Surrogate-model predictions

Q: What does ML-estimated HSE06 give for Br occupying one O site in the first coordination shell of Fe at a site normally held by Hf in monoclinic HfO2?
A: The binding energy (attraction positive) for Br_O(-1) + Fe_Hf(-2) → Br_O–Fe_Hf(-3) is 0.77 eV.

Q: What does estimated HSE06 give for substitutional Ga on the C site in the first coordination shell of substitutional Ga on the Si site in 4H-SiC (remark: shallow levels aren't counted)?
A: The thermodynamic +2/+1 level above the valence band is 0.11 eV.

Task: estimate the ML-HSE06 result for a N_i interstitial next to a Ni atom at an interstitial site in θ-Al2O3 (C2/m).
Answer: binding energy (positive if they attract) (N_i(+1) + Ni_i(+2) → N_i–Ni_i(+3)) -0.81 eV

Task: estimate the ML-HSE06 result for the I_O-P_O complex in monoclinic ZrO2 (remark: shallow levels aren't counted).
Answer: position of the +6/+4 level above the VBM 1.98 eV